Surrogate-model predictions

Q: What does ML-DFT-HSE06 give for vanadium (V, which isn't a vacancy) on Si's site next to vanadium (V, which isn't a vacancy) on Si's site in 4H-SiC (P63mc)?
A: The E_bind (energy cost of separating the pair) for neutral pair from neutral constituents is 0.48 eV.